Machine-learning estimates, not calculations

{"compound": "m-HfO2", "system": "O vacancy beside substitutional N on the O sublattice", "method": "estimated HSE06", "binding energy (positive if they attract) (N_O(-1) + v_O(+2) → N_O–v_O(+1)) [eV]": 0.85}
{"compound": "α-Al2O3", "system": "first-neighbour pair formed by the S-on-O substitution and the V_Al defect", "method": "ML-predicted HSE06", "remark": "shallow levels aren't counted", "+5/+4 thermodynamic level (from VBM) [eV]": 0.08}
{"compound": "4H-SiC", "space_group": "P63mc", "system": "substitutional F on the C site directly beside interstitial C", "method": "ML-estimated HSE06", "binding energy (positive if they attract) (F_C(+1) + C_i(-1) → F_C–C_i(0)) [eV]": 4.67}
{"compound": "ZrO2", "space_group": "P21/c", "system": "interstitial N diffusion, monoclinic, charge +1", "method": "ML-estimated r2SCAN", "migration barrier [eV]": 2.36}